Throughout this document, values are a machine-learned model's estimates of what the named functional would produce, not calculations or measurements. Some random noise has been added.

If you need the interfacial work of separation for gold(001)/diniobium carbide (01-12) (anti-CdI2 type) with 4.3 boron atoms per square nanometre between film and substrate (remark: not checked against measurements), ML-estimated r2SCAN gives 2.7 J m-2.
With exchange and correlation described by ML-estimated HSE06, the pairing energy (positive if bound) for neutral pair from neutral constituents for an O-for-Se substitution complexed with an interstitial Ru atom in cubic zinc monoselenide is about 1.8 eV.
We report the ML-estimated r2SCAN+rVV10 relaxed interfacial work of separation for a layer of molybdenum(110) on a substrate of hafnium oxide (100) (polar orthorhombic hafnia structure) with 9.9 manganese atoms per square nanometre sandwiched between them (remark: this method failed a lab check: a work of adhesion's change between two substrates) as about 2.3 J m-2.
Entry for a pair made of a substitutional indium impurity at the copper site and interstitial nitrogen in cuprite (copper(I) oxide): ML-estimated HSE06 binding energy for neutral defects (isolated defects minus complex) = 1.90 eV.
Estimated bulk-to-interface segregation energy for a single arsenic atom replacing Si at the silicon(110) face beneath a layer of HfGa3 (remark: an idealized interface) (ML-estimated r2SCAN): -0.97 eV.
The defect binding energy (pair and separate parts all uncharged, positive means bound) for a single germanium atom replacing W immediately neighbouring the silicon-on-S substitution in single-layer tungsten disulfide, according to ML-estimated HSE06, is about 1.49 eV.
Applied to a film of potassium(110) on tantalum nitride (110) (rock salt structure) with 4.1 zirconium atoms per square nanometre at the interface (remark: not checked against measurements), ML-estimated r2SCAN gives the relaxed work of adhesion as about 0.4 J m-2.
For antimony on the Si sublattice in the interfacial region of magnesium/silicon(110) (remark: an idealized interface), we find the ML-estimated r2SCAN dopant segregation energy to be about -1.4 eV.
Entry for one palladium atom in an interstitial position trapped by a vacancy whose nearest neighbours include four P in germanium: ML-estimated HSE06 neutral-interstitial binding energy = 3.0 eV.
Based on ML-estimated HSE06, the Eb (neutral pair from neutral constituents, isolated defects minus complex) for a nearest-neighbor S_Ge–O_i pair in zinc blende SiGe (compositionally ordered alloy) is estimated at 2.0 eV.
If ML-estimated r2SCAN is used for an interface between ytterbium (fcc) and silicon(111) containing an interstitial niobium atom (remark: an idealized interface), the resulting bulk-to-interface transfer energy (dopant energy at the best interface site minus that in the semiconductor) is -1.33 eV.
The work of adhesion (energy per area to part the interface into relaxed surfaces, leaving the impurity where the energy is lower) for the titanium aluminide (101)/aluminum fluoride (01-12) (rhombohedral trifluoride type) stack with 2.8 atoms of chlorine per square nanometre between the layers (remark: this method failed a lab check: a work of adhesion's change between two substrates), according to ML-estimated r2SCAN+rVV10, is about 0.4 J m-2.
Q: What is the ML-estimated HSE06 association energy for neutral pair from neutral constituents (positive if bound) for interstitial Al next to interstitial Co in diamond cubic Si (Fd-3m)? A: about 1.50 eV.
Property: segregation energy (best interface site versus semiconductor bulk, negative values favour pile-up); system: one tellurium atom in place of a host Si atom at the hafnium diboride/silicon(001) interface (remark: an idealized interface); ML-estimated r2SCAN value: -2.5 eV.
In the case of a pair made of a substitutional P impurity at the Al site and a substitutional F impurity at the O site in θ-alumina (C2/m, No. 12), the binding energy of the complex for neutral pair from neutral constituents (> 0 is attractive) from ML-estimated HSE06 is 0.20 eV.
According to ML-estimated r2SCAN+rVV10, the film-substrate work of separation (including relaxation, with the impurity remaining on the surface where it is more stable) for titanium dioxide (101) (rutile structure) covered first with carbon at 3.0 atoms per nm² and then with rhenium(0001) (remark: this method failed a lab check: a work of adhesion's change between two substrates) equals 1.6 J m-2.
In the ML-estimated r2SCAN description of substitutional tin at the interface that silicon(001) forms with thallium (remark: an idealized interface), the segregation energy (negative when the best interface site is more stable than a site inside the semiconductor) is about -0.62 eV.
The ML-estimated r2SCAN functional places the segregation energy for zinc at a site normally held by Si at the boundary between silicon(111) and a film of vanadium nitride (rock salt) (remark: an idealized interface) at about -1.3 eV.
